Approximate values from a learned model for materials that may not exist (not simulated directly):

crystal	symmetry	method	result
triclinic C$_{14}$H$_{11}$FP$_{2}$OS	No. 2	ML-r2SCAN+rVV10	estimated E$_{g}$ 3.3 eV
monoclinic Sn$_{3}$Na$_{6}$As$_{3}$H$_{2}$F	No. 8	ML-r2SCAN+rVV10	conduction-band effective mass 0.3 m₀